Rough figures, taken from calculations and perturbed at random

Calculations on a magnesium–calcium defect pair (Mg(Al)–Ca(Al)) in α-Al2O3 (space group R-3c, rhombohedral) with approximate DFT-HSE06 yield an Eb for (Ca(Al)–Mg(Al))²⁻ formed from Ca(Al)¹⁻ + Mg(Al)¹⁻ (positive means attraction) of -0.55 eV.
With approximate DFT-HSE06, we obtain for a niobium–indium defect pair (Nb(Sn)–In(Sn)) in rutile SnO2 (space group P42/mnm, tetragonal) a (1+/0) donor level above the valence band of 0.32 eV.
Calculations on Al on Si's site next to P on Si's site in diamond cubic Si (space group Fd-3m) with approximate DFT-HSE06 yield an Eb for neutral defects (positive means attraction) of 2.13 eV.
Calculations on a zinc–iron defect pair (Zn(Ga)–Fe(Ga)) in wurtzite GaN with approximate DFT-HSE06 yield a (0/1-) acceptor level below the conduction band of 2.42 eV.
Calculations on an oxygen–nitrogen defect pair (O(N)–N(O)) in sinoite (Si2N2O) with approximate DFT-HSE06 yield a (0/2-) transition level below the conduction band of 1.3 eV.
Calculations on an yttrium–gallium defect pair (Y(Hf)–Ga(Hf)) in HfZrO4 (space group Pc, monoclinic) (ordered alloy phase) with approximate DFT-HSE06 (remark: the host may rearrange around Ga_Hf–Y_Hf(+1); the host may rearrange around Ga_Hf–Y_Hf(0)) yield a (1+/0) donor level above the valence band of 0.86 eV.
Calculations on a vacancy–nitrogen defect pair (V(Zn)–N(O)) in InGaZnO4 (space group P2/m, monoclinic) (ordered alloy phase) with approximate DFT-HSE06 (remark: the host may rearrange around N_O–v_Zn(+5); N_O–v_Zn(+5) may not be converged; N_O–v_Zn can rearrange into a lower defect; N_O(+5) may not be converged; the host may rearrange around v_Zn(+1); a lower state of v_Zn(+1) may be missing) yield an Eb for Fermi level at the valence band maximum (positive means attraction) of 3.31 eV.
With approximate DFT-HSE06, we obtain for Al on Ge's site next to N on O's site in alpha-quartz GeO2 (space group P3121) an Eb for (Al(Ge)–N(O))²⁻ formed from Al(Ge)¹⁻ + N(O)¹⁻ (positive means attraction) of -1.56 eV.
With approximate DFT-HSE06, we obtain for Ge on Zr's site next to Ti on Zr's site in monoclinic ZrO2 (space group P21/c) a (1+/0) donor level above the valence band of 0.72 eV.
Calculations on Ta migration by the vacancy mechanism in Ti (space group P63/mmc) (hcp, on Ti's site, paired with a vacancy of Ti) with approximate DFT-r2SCAN yield a migration barrier for 3D percolation of 0.95 eV.
Calculations on a hydrogen–phosphorus defect pair (H(i)–P(Si)) in zircon-type HfSiO4 with approximate DFT-HSE06 (remark: some electrons of P_Si–H_i(-4) may be the host's own; some electrons of P_Si(-3) may be the host's own) yield an Eb for (P(Si)–H(i))⁴⁻ formed from P(Si)³⁻ + H(i)¹⁻ (positive means attraction) of -0.41 eV.
Calculations on a nitrogen–boron defect pair (N(C)–B(C)) in 4H-SiC with approximate DFT-HSE06 yield an Eb for neutral defects (positive means attraction) of 2.81 eV.
Calculations on a beryllium-site vacancy (V(Be)) in wurtzite BeO with approximate DFT-HSE06 yield a (1+/0) donor level above the valence band of 1.24 eV.
With approximate DFT-r2SCAN, we obtain for Ag migration by the interstitial mechanism in AlN (space group P63mc) (wurtzite, charge +1) a ΔEm for migration in the (0 0 1) plane of 0.94 eV.
With approximate DFT-HSE06, we obtain for a strontium–nitrogen defect pair (Sr(Hf)–N(O)) in HfO2 (space group Pca21, orthorhombic) (remark: the host may rearrange around N_O–Sr_Hf(+5); N_O–Sr_Hf(+5) may not be converged; the host may rearrange around N_O–Sr_Hf(+3)) a (5+/3+) transition level below the conduction band of 5.18 eV.
Calculations on a sodium–carbon defect pair (Na(i)–C(O)) in quartz (SiO2) (space group P3221, trigonal) with approximate DFT-HSE06 yield an Eb for (C(O)–Na(i))⁰ formed from C(O)¹⁻ + Na(i)¹⁺ (positive means attraction) of 1.46 eV.
With approximate DFT-r2SCAN, we obtain for interstitial nickel diffusion in ordered zinc blende InGaAs2 (neutral) a migration barrier for 3D percolation of 0.45 eV.
Calculations on a nitrogen atom occupying an oxygen lattice site (N(O)) in periclase (MgO) with approximate DFT-HSE06 (remark: N_O(+4) may not be converged) yield a (4+/3+) transition level above the valence band of 0.47 eV.
With approximate DFT-HSE06, we obtain for an aluminum–silver defect pair (Al(Zn)–Ag(Zn)) in sphalerite (ZnS) a (1+/0) donor level above the valence band of -0.16 eV.
Calculations on a silicon–nitrogen defect pair (Si(Y)–N(O)) in cubic Y2O3 with approximate DFT-HSE06 yield an Eb for (N(O)–Si(Y))⁰ formed from N(O)¹⁻ + Si(Y)¹⁺ (positive means attraction) of 0.5 eV.
With approximate DFT-HSE06, we obtain for a fluorine–calcium defect pair (F(O)–Ca(Ga)) in β-Ga2O3 (space group C2/m, monoclinic) an Eb for (Ca(Ga)–F(O))¹⁺ formed from Ca(Ga)⁰ + F(O)¹⁺ (positive means attraction) of 0.43 eV.
Calculations on N on O's site next to a vacancy of La in hexagonal La2O3 (space group P-3m1) with approximate DFT-HSE06 (remark: N_O–v_La(+4) may not be converged; N_O(+4) may not be converged; the host may rearrange around v_La(0)) yield an Eb for (N(O)–V(La))⁴⁺ formed from N(O)⁴⁺ + V(La)⁰ (positive means attraction) of 5.14 eV.
Calculations on interstitial boron diffusion in hcp Co with approximate DFT-r2SCAN yield a ΔEm for migration in the (0 0 1) plane of 0.71 eV.
With approximate DFT-HSE06, we obtain for a selenium–fluorine defect pair (Se(S)–F(S)) in 2H-MoS2 (remark: F_S–Se_S(-1) has its parts in two layers) an Eb for (F(S)–Se(S))¹⁻ formed from F(S)¹⁻ + Se(S)⁰ (positive means attraction) of 0.21 eV.
Calculations on a nitrogen–copper defect pair (N(O)–Cu(Zn)) in wurtzite ZnO (space group P63mc, hexagonal) with approximate DFT-HSE06 yield an Eb for (Cu(Zn)–N(O))²⁺ formed from Cu(Zn)⁰ + N(O)²⁺ (positive means attraction) of 1.62 eV.
Calculations on a nitrogen–fluorine defect pair (N(O)–F(O)) in rhombohedral LaAlO3 (space group R-3c, rhombohedral) with approximate DFT-HSE06 yield an Eb for neutral defects (positive means attraction) of 3.91 eV.
With approximate DFT-HSE06, we obtain for interstitial H next to interstitial H in zinc-blende InP (space group F-43m) an Eb for (H(i)–H(i))²⁺ formed from H(i)¹⁺ + H(i)¹⁺ (positive means attraction) of -0.23 eV.
Calculations on interstitial argon diffusion in β-Si3N4 (neutral) with approximate DFT-HSE06 yield an energy barrier for migration along [0 0 1] of 0.26 eV.
Calculations on Al on Si's site next to P on Si's site in ZrSiO4 (space group I41/amd) with approximate DFT-HSE06 yield a (0/2-) transition level above the valence band of 5.71 eV.
With approximate DFT-r2SCAN, we obtain for interstitial nickel diffusion in diamond-cubic C (neutral) a migration barrier for 3D percolation of 0.74 eV.